README: all listed values are machine-learned estimates of what the stated method would give and should not be cited as calculations or measurements. Some random noise has been added.

The ML-predicted HSE06 hybrid DFT result for the complex binding energy (neutral pair from neutral constituents, positive if bound) of the Al–Zr complex (Al(Ge)–Zr(i)) in diamond-cubic Ge (Fd-3m, cubic) is 1.3 eV.
Applied to a substitutional Sb atom located at the SiGe(100)/ScGa boundary (remark: an idealized interface), ML-predicted r2SCAN meta-GGA gives the segregation energy (negative when the best interface site is more stable than a site inside the semiconductor) as -0.2 eV.
The ML-predicted r2SCAN meta-GGA result for the relaxed separation work (lower of the values for leaving the impurity on the film or on the substrate) of W2C(101) covered first with 4.7 atoms/nm² of B and then with Au(001) (remark: not checked against measurements) is 1.6 J m⁻².
Q: What is the ML-predicted HSE06 hybrid DFT E$_{bind}$ (neutral defects, > 0 is attractive) for a zirconium substitutional next to a strontium substitutional in germanium? A: 2.4 eV.
With the ML-predicted HSE06 hybrid DFT functional, the incremental binding energy (separate cluster and interstitial minus the combined complex, all neutral) for diamond-cubic Ge (Fd-3m) containing the Au_i defect attached to the vacancy-dopant cluster C3V works out to 4.1 eV.
For the B-on-Si substitution in the interfacial region of Ti3Ga (relaxed from COD 1523233)/Si(111) (remark: an idealized interface), the solute segregation energy (energy with the dopant at its preferred interface site less that with it in the semiconductor) at the ML-predicted r2SCAN meta-GGA level of theory is -1.2 eV.
The ML-predicted r2SCAN+rVV10 data give the relaxed work of adhesion for Ag(001) on MgF2(110) with a sheet density of 6.1e14 Cl atoms per cm² where the two meet (remark: this method failed a lab check: a work of adhesion's change between two substrates) as 0.3 J m⁻².
For a system consisting of the Mo(110)/rutile-type SiO2(100) boundary decorated with F at an areal density of 13.5 nm^-2 (remark: not checked against measurements), the ML-predicted r2SCAN meta-GGA separation energy per unit area (after relaxation, impurity kept on the side that minimizes the energy) is 0.02 J m⁻².
In ML-predicted HSE06 hybrid DFT, the pair binding energy (positive = bound) for neutral defects associated with the S_O–Fe_Hf center in hafnium(IV) silicate (I4_1/amd) is 2.2 eV.
